Surrogate-model predictions

Compound; Symmetry; Case; Functional; Remark; Result
zinc-blende SiGe; F-43m; Re on Ge's site next to interstitial Ni, an ordered alloy; ML-HSE06; -; pair binding energy (energy cost of separating the pair) for E_F = E_v + E_g/2 0.29 eV
B4 zinc monoxide; -; (Re_Zn + Ta_Zn) complex; ML-HSE06; shallow levels aren't counted; (4+/3+) defect level above the top of the valence band 1.27 eV
hexagonal boron nitride; -; (K_B + Zr_B) complex; estimated HSE06; -; pair binding energy (energy cost of separating the pair) for K_B′′ + Zr_B^{×} -> (K_B–Zr_B)′′ 1.2 eV
wurtzite gallium mononitride; P6_3mc; (Se_N + Cu_i) complex; surrogate HSE06; -; pair binding energy (energy cost of separating the pair) for Se_N^{•} + Cu_i′ -> (Se_N–Cu_i)^{×} 0.85 eV
α-quartz silicon(IV) oxide; -; (N_O + V_Si) complex; ML-HSE06; shallow levels aren't counted; (3-/5-) defect level above the top of the valence band 7.15 eV
4H-carborundum; P6_3mc; complex formed by F substituting for C and interstitial vanadium; ML-predicted HSE06; -; pair binding energy (energy cost of separating the pair) for F_C^{•••} + vanadium_i^{••} -> (F_C–vanadium_i)^{•••••} -1.79 eV
monoclinic HfO2; P21/c; Ni on Hf's site next to Zr on Hf's site; surrogate HSE06; -; pair binding energy (energy cost of separating the pair) for Ni_Hf′′ + Zr_Hf^{×} -> (Ni_Hf–Zr_Hf)′′ 0.05 eV
tetragonal zirconium(IV) oxide; P4_2/nmc; diffusion of the C_O-V_O complex, q = 0; ML-predicted r2SCAN; -; migration barrier 1.51 eV
bixbyite yttrium sesquioxide; Ia-3; Lu_i migration, q = +3; ML-estimated HSE06; -; migration barrier 1.92 eV
monoclinic gallium sesquioxide; -; (S_O + Co_i) complex; ML-predicted HSE06; -; pair binding energy (energy cost of separating the pair) for neutral defects -0.05 eV
rutile titanium(IV) oxide; P4_2/mnm; diffusion of the Y_Ti-V_Ti complex, q = -5; ML-r2SCAN; -; migration barrier 2 eV
diamond cubic elemental silicon; Fd-3m; (V_Si + Co_i) complex; ML-estimated HSE06; -; pair binding energy (energy cost of separating the pair) for neutral defects 2.11 eV